{"formula": "amorphous Hf75Zr19Al6 oxynitride with 24% N", "xc": "ML-r2SCAN with HSE06's shift", "remark": "a learned potential made the glass; this method failed a lab check", "predicted Tauc gap [eV]": 3.74}